{"compound": "LuAgPb", "space_group": "P-62m", "method": "ML-DFT (r2SCAN)", "lowest bare plasma energy over all polarisations [eV]": 1.35}